Machine-learning estimates, not calculations

formula & symmetry & system & functional & binding energy (positive if they attract) (As_O(+3) + Sn_Hf(0) → As_O–Sn_Hf(+3)) [eV] \\
\hline
monoclinic HfO2 & P21/c & As on O's site next to Sn on Hf's site & ML-estimated HSE06 & 0.74 \\